Surrogate-model predictions

TiO2 [P42/mnm], Ta migration by the interstitial mechanism, rutile, charge +5 | estimated r2SCAN | long-range migration barrier 1.36 eV
CdTe [F-43m], interstitial Au atom in charge state -1, zinc-blende | surrogate r2SCAN | migration barrier 0.8 eV